These calculated values have been blurred a little, so none is exact

{"compound": "AlN", "system": "defect pair of silicon on the aluminum site and a vacancy on the aluminum sublattice", "method": "approximate HSE06", "transition level above valence band (+2/+1) [eV]": -0.74}
{"compound": "polar orthorhombic HfO₂", "space_group": "Pca2₁, No. 29", "system": "defect pair of aluminum on the hafnium site and nitrogen on the oxygen site", "method": "approximate HSE06", "binding energy (positive if they attract) (between neutral defects) [eV]": 1.65}
{"compound": "alpha-quartz SiO₂", "system": "defect pair of germanium on the silicon site and a native oxygen interstitial", "method": "approximate HSE06", "binding energy (positive if they attract) (Ge_Si(0) + O_i(-2) → Ge_Si–O_i(-2)) [eV]": 0.1}
{"compound": "4H-SiC", "system": "defect pair of chlorine on the carbon site and phosphorus on the carbon site", "method": "approximate HSE06", "binding energy (positive if they attract) (Fermi level at mid-gap) [eV]": -1.44}
{"compound": "C", "space_group": "Fd-3m, No. 227", "system": "defect pair of a substitutional silicon impurity and a substitutional silicon impurity", "method": "approximate HSE06", "binding energy (positive if they attract) (Si_C(0) + Si_C(0) + h⁺ → Si_C–Si_C(+1)) [eV]": -2.79}
{"compound": "β-Ga₂O₃", "system": "defect pair of hafnium on the gallium site and silicon on the gallium site", "method": "approximate HSE06", "binding energy (positive if they attract) (between neutral defects) [eV]": -0.25}
{"compound": "beta-Si₃N₄", "system": "defect pair of hafnium on the silicon site and silicon on the nitrogen site", "method": "approximate HSE06", "transition level below conduction band (+1/0) [eV]": 2.73}
{"compound": "GaAs", "system": "defect pair of zinc on the gallium site and a vacancy on the gallium sublattice", "method": "approximate HSE06", "remark": "Zn_Ga–v_Ga can rearrange into a lower defect; v_Ga can rearrange into a lower defect", "binding energy (positive if they attract) (Zn_Ga(-1) + v_Ga(-2) → Zn_Ga–v_Ga(-3)) [eV]": -0.25}
{"compound": "Al₂O₃", "space_group": "R-3c, No. 167", "system": "beryllium diffusing interstitially, corundum, q=+2", "method": "approximate r²SCAN", "migration barrier (in all three dimensions) [eV]": 1.76}
{"compound": "ordered Hf₀.₅Zr₀.₅O₂", "space_group": "Pc, No. 7", "system": "defect pair of a vacancy on the hafnium sublattice and the hydrogen interstitial, alloy in an ordered configuration", "method": "approximate HSE06", "remark": "the host may rearrange around v_Hf–H_i(+2); a lower state of v_Hf–H_i(+2) may be missing; v_Hf(0) can rearrange into a lower defect; the host may rearrange around v_Hf(0); v_Hf can rearrange into a lower defect", "binding energy (positive if they attract) (Fermi level at the host's own trapped hole's level) [eV]": 1.76}
{"compound": "hexagonal La2O3", "space_group": "P-3m1", "system": "Y on La's site next to a vacancy of O", "method": "approximate HSE06", "binding energy (positive if they attract) (between neutral defects) [eV]": -0.02}
{"compound": "GeO2", "space_group": "P42/mnm", "system": "S migration by the vacancy mechanism, rutile, on O's site, paired with a vacancy of O, charge 0", "method": "approximate HSE06", "migration barrier (in all three dimensions) [eV]": 3.72}